Values estimated by a neural network for materials that may not exist:

With ML-DFT-r2SCAN, we obtain for MgTa14Nb3Co8W10 [P-6m2] a Drude plasma frequency of 2.29 eV.